Approximate values from a learned model for materials that may not exist (not first-principles results)

ML-r2SCAN+rVV10 with HSE06 band edges run on cubic LuMg(110) contact on rhombohedral Sb2TeSe2(0001) (remark: this method failed a lab check) finished: Schottky barrier Φ_p = 0.60 eV
ML-r2SCAN+rVV10 with HSE06 band edges run on fcc Ag(100) contact on monoclinic BiSe2(10-1) (remark: this method failed a lab check) finished: Schottky barrier Φ_p = 0.63 eV
ML-r2SCAN+rVV10 with HSE06 band edges run on cubic ZrMo2(111) contact on hexagonal CaAgP(10-10) (remark: this method failed a lab check) finished: Schottky barrier Φ_p = 0.12 eV
ML-r2SCAN+rVV10 with HSE06 band edges run on Pnnm Pd2B(101) on Fm-3m CdF2(111) (remark: this method failed a lab check) finished: Schottky barrier Φ_p = 4.54 eV
ML-r2SCAN+rVV10 with HSE06 band edges run on Fm-3m Ir(111) on Fm-3m Mg2Si(111) (remark: this method failed a lab check) finished: Schottky barrier Φ_p = 0.50 eV
ML-r2SCAN+rVV10 with HSE06 band edges run on Fm-3m HfB12(111) on P-4m2 InGaSb2(001) [zincblende (100)] (remark: this method failed a lab check) finished: Schottky barrier Φ_p = -0.07 eV
ML-r2SCAN+rVV10 with HSE06 band edges run on tetragonal Ti3Ge(110) contact on trigonal CaCd2As2(10-11) (remark: this method failed a lab check) finished: Schottky barrier Φ_p = 0.63 eV
ML-r2SCAN+rVV10 with HSE06 band edges run on tetragonal Ir3Si(001) contact on orthorhombic Ca2Sn(001) (remark: this method failed a lab check) finished: Schottky barrier Φ_p = -0.13 eV
ML-r2SCAN+rVV10 with HSE06 band edges run on cubic LaRu2(100) contact on sulvanite-type Cu3TaTe4(100) (remark: this method failed a lab check) finished: Schottky barrier Φ_p = 1.06 eV
ML-r2SCAN+rVV10 with HSE06 band edges run on rock-salt InTe(111) contact on rhombohedral KYS2(0001), coincidence cell 2 (remark: this method failed a lab check) finished: Schottky barrier Φ_p = 0.31 eV
ML-r2SCAN+rVV10 with HSE06 band edges run on monoclinic HfTe3(001) contact on orthorhombic ScAlN2(100) [wurtzite (11-20)] (remark: this method failed a lab check) finished: Schottky barrier Φ_p = 0.80 eV
ML-r2SCAN+rVV10 with HSE06 band edges run on P6422 TaSi2(10-10) on I-42d MgGeP2(110) (remark: this method failed a lab check) finished: Schottky barrier Φ_p = 1.11 eV
ML-r2SCAN+rVV10 with HSE06 band edges run on I4/mmm MoSi2(001) on P-3m1 MgCl2(0001) (remark: this method failed a lab check) finished: Schottky barrier Φ_p = 4.63 eV
ML-r2SCAN+rVV10 with HSE06 band edges run on orthorhombic PtGe2(110) contact on trigonal La2O2S(0001) (remark: this method failed a lab check) finished: Schottky barrier Φ_p = 2.57 eV
ML-r2SCAN+rVV10 with HSE06 band edges run on hexagonal Mg(0001) contact on cubic SrTe(100) (remark: this method failed a lab check) finished: Schottky barrier Φ_p = 1.55 eV
ML-r2SCAN+rVV10 with HSE06 band edges run on hexagonal VB2(10-12) contact on cubic CsPbF3(100) (remark: this method failed a lab check) finished: Schottky barrier Φ_p = 1.51 eV
ML-r2SCAN+rVV10 with HSE06 band edges run on tetragonal Nb5Si3(100) contact on cubic ZnS(100), coincidence cell 2 (remark: this method failed a lab check) finished: Schottky barrier Φ_p = 1.84 eV
ML-r2SCAN+rVV10 with HSE06 band edges run on Fm-3m Au(110) on P21/c Ba2TiO4(001) (remark: this method failed a lab check) finished: Schottky barrier Φ_p = 2.26 eV
ML-r2SCAN+rVV10 with HSE06 band edges run on cubic ScAl3(110) contact on cubic SrTiO3(100) (remark: this method failed a lab check) finished: Schottky barrier Φ_p = 3.11 eV
ML-r2SCAN+rVV10 with HSE06 band edges run on tetragonal MoO2(100) contact on orthorhombic Si2N2O(110), coincidence cell 2 (remark: this method failed a lab check) finished: Schottky barrier Φ_p = 2.16 eV
ML-r2SCAN+rVV10 with HSE06 band edges run on orthorhombic AuSn4(010) contact on cubic NaF(100) (remark: this method failed a lab check) finished: Schottky barrier Φ_p = 4.76 eV
ML-r2SCAN+rVV10 with HSE06 band edges run on fcc Au(111) contact on stannite Ag2ZnSnS4(103) (remark: this method failed a lab check) finished: Schottky barrier Φ_p = 0.78 eV
ML-r2SCAN+rVV10 with HSE06 band edges run on α-MoGe2(100) contact on orthorhombic AlInN2(010) [wurtzite (10-10)] (remark: this method failed a lab check) finished: Schottky barrier Φ_p = 2.06 eV
ML-r2SCAN+rVV10 with HSE06 band edges run on fcc Pt(100) contact on monoclinic V2O5(001) (remark: this method failed a lab check) finished: Schottky barrier Φ_p = 2.53 eV
ML-r2SCAN+rVV10 with HSE06 band edges run on fcc Cu(100) contact on β-ThCl4(001) (remark: this method failed a lab check) finished: Schottky barrier Φ_p = 3.93 eV
ML-r2SCAN+rVV10 with HSE06 band edges run on cubic YMg(100) contact on rhombohedral InF3(0001) (remark: this method failed a lab check) finished: Schottky barrier Φ_p = 6.34 eV
ML-r2SCAN+rVV10 with HSE06 band edges run on I4/mcm TiSb2(112) on R-3 CaSnF6(01-12), fit 3 (remark: this method failed a lab check) finished: Schottky barrier Φ_p = 7.05 eV
ML-r2SCAN+rVV10 with HSE06 band edges run on hexagonal Pd2Si(11-21) contact on rock-salt LiF(100) (remark: this method failed a lab check) finished: Schottky barrier Φ_p = 5.45 eV
ML-r2SCAN+rVV10 with HSE06 band edges run on hexagonal Hf(10-10) contact on tetragonal CsAgO(101) (remark: this method failed a lab check) finished: Schottky barrier Φ_p = 2.35 eV
ML-r2SCAN+rVV10 with HSE06 band edges run on fcc Cu(110) contact on orthorhombic BaTiO3(100) (remark: this method failed a lab check) finished: Schottky barrier Φ_p = 3.29 eV
ML-r2SCAN+rVV10 with HSE06 band edges run on fcc Cu(111) contact on orthorhombic SrHfO3(001) (remark: this method failed a lab check) finished: Schottky barrier Φ_p = 3.91 eV
ML-r2SCAN+rVV10 with HSE06 band edges run on Fm-3m HfC(100) on R-3m B(01-12) (remark: this method failed a lab check) finished: Schottky barrier Φ_p = 0.53 eV